Task: estimate the ML-r²SCAN with HSE06 band edges result for Ti4P3 on Si(111) (remark: this method failed a lab check).
Answer: electron barrier 0.34 eV

Task: estimate the ML-r²SCAN with HSE06 band edges result for the N-terminated diamond(110)/ScAu interface (remark: this method failed a lab check).
Answer: electron barrier 2.64 eV

Task: estimate the ML-r²SCAN with HSE06 band edges result for the 6H-SiC(0001)/Pt7Cu interface (remark: this method failed a lab check).
Answer: electron barrier 1.73 eV

Task: estimate the ML-r²SCAN with HSE06 band edges result for TiOs on ZnO(000-1) (remark: this method failed a lab check).
Answer: electron barrier 0.31 eV

Task: estimate the ML-r²SCAN with HSE06 band edges result for the 3C-SiC(110)/TiCu2Al interface (remark: this method failed a lab check).
Answer: electron barrier 0.50 eV

Task: estimate the ML-r²SCAN with HSE06 band edges result for the Si(001)/LuB2 interface, with Hf segregated at the interface (remark: this method failed a lab check).
Answer: electron barrier 0.28 eV

Q: What does ML-r²SCAN with HSE06 band edges give for NiSi2 on N-terminated diamond(111) (remark: this method failed a lab check)?
A: The electron barrier is 1.11 eV.

Q: What does ML-r²SCAN with HSE06 band edges give for ScGa on Ge(110) (remark: this method failed a lab check)?
A: The electron barrier is 0.45 eV.